Estimates, from a fitted model

ML-estimated highest phonon frequency [cm⁻¹]
rubidium hexafluorotitanate (No. 136): 646
K3H7Ru: 1719
Zn2Co3B2O8: 1206
zinc telluride (Zn2Te): 211
K2Nd2Ti3S10: 425
YPtGe0.01Si0.99 (No. 62): 341
Ag2MnSiS4: 518
HoTeZn: 196